Machine-learning estimates, not calculations

zinc-blende GaAs (F-43m), complex of magnesium substituting for gallium and a phosphorus atom occupying a gallium site | surrogate HSE06 | binding energy of the pair in charge state 0 0.41 eV
4H-SiC, S replacing a C atom paired with a Cl_i interstitial | ML-predicted HSE06 | neutral binding energy 2 eV
monoclinic HfO2, As on Hf's site next to Zr on Hf's site | ML-estimated HSE06 | binding energy (positive if they attract) (Fermi level at mid-gap) 0.04 eV
monoclinic ZrO2, C at a site normally held by O directly beside Cd occupying one Zr site | ML-predicted HSE06 | energy gain upon C_O(+3) + Cd_Zr(-2) → C_O–Cd_Zr(+1) 2.31 eV